Machine-learning estimates, not calculations

monoclinic HfO2 (P21/c), Ca on Hf's site next to Ni on Hf's site by ML-HSE06 => pairing energy (EF at the CBM, energy cost of separating the pair) -0.96 eV